ML estimates for real and hypothetical materials (not calculations)

Mo3ReC4 (space group P-6m2) by ML-DFT-r2SCAN -> bulk modulus K 367 GPa